According to ML-PBEsol, orthorhombic Li2CuNi7Pt5Rh (Cmc2_1) has a modulus of elasticity of 220 GPa.